Estimates from a network trained on simulations for materials that may not exist (not simulated directly)

crystal & symmetry & case & functional & remark & result \\
\hline
amorphous Al61Si21Mg18 oxide & - & - & ML-HSE06 & a learned potential made the glass & predicted gap with tail states 5.2 eV \\
FrRb7Li8F16(010) slab & Cmcm, orthorhombic & from the bulk band edges & ML-r²SCAN+rVV10 & - & ionization potential 6.2 eV \\
Mn3RhIr2 & Cmmm, orthorhombic & - & ML-r2SCAN & - & energy of formation -0.4 eV per atom \\
Ga2SiAs2Te & P2_1, monoclinic & - & ML-HSEsol & - & predicted band gap 1.4 eV \\